Machine-learning estimates, not calculations

Task: estimate the surrogate HSE06 result for a N_i interstitial beside substitutional Cl on the C sublattice in 4H-SiC.
Answer: energy released by the reaction Cl_C(+2) + N_i(0) → Cl_C–N_i(+2) 2 eV

Q: What does ML-HSE06 give for the nearest-neighbour configuration of substitutional Ti on the Hf site and a single Li atom replacing Hf in monoclinic HfO2?
A: The binding energy of the pair in charge state -1 is 0.42 eV.

Task: estimate the estimated HSE06 result for hafnium in place of one aluminum atom paired with lithium in place of one aluminum atom in θ-Al2O3 (remark: shallow levels aren't counted).
Answer: transition level for 0/-1 relative to the VBM 1.11 eV